crystal & symmetry & method & incompressibility [GPa] \\
\hline
YInO3 & Ibca & ML-DFT (r2SCAN) & 154 \\
triclinic V$_3$O$_6$(AsO$_4$) & P$\bar{1}$ & ML-DFT (r2SCAN) & 46.9 \\
Mg2TiAlB8 & P1 & ML-DFT (r2SCAN) & 180 \\
rhombohedral KBa$_6$MgBi$_3$Te$_3$ & R3 & ML-r²SCAN+rVV10 & 26.7 \\
orthorhombic Sc$_3$Ti$_3$Nb$_2$In$_2$Ga$_2$C$_4$ & Cmm2 & ML-DFT (r2SCAN) & 131 \\
triclinic Mo$_3$Te$_2$S$_{12}$ & P1 & ML-r²SCAN+D4 & 23.0 \\
TaRh4Zn3 & I4/mmm & ML-DFT (r2SCAN) & 214 \\
cubic MgCo$_2$S$_4$ & Fd$\bar{3}$m & ML-DFT (r2SCAN) & 107 \\
rhombohedral Sc$_2$CRu$_3$ & R$\bar{3}$m & ML-DFT (r2SCAN) & 206 \\
orthorhombic Y$_2$Ta$_4$Nb$_7$B$_{11}$ & Pmm2 & ML-DFT (r2SCAN) & 221 \\
tetragonal Ta$_4$NbFeNi$_3$Ru & P4/mmm & ML-DFT (r2SCAN) & 224 \\
orthorhombic Mn$_3$Zn$_3$Co$_2$O$_8$ & Cmcm & ML-r²SCAN+U & 152 \\
Ba2LiMnGa2NiO11 & I-4 & ML-r²SCAN+U & 79 \\
Tl8Mg4Hg3ZnP8 & Pm & ML-DFT (r2SCAN) & 33.0 \\
rhombohedral La$_2$NiOs$_3$ & R$\bar{3}$m & ML-DFT (r2SCAN) & 172 \\
tetragonal ScTiNi$_6$Rh$_3$Pb$_7$ & P4/mmm & ML-DFT (r2SCAN) & 111 \\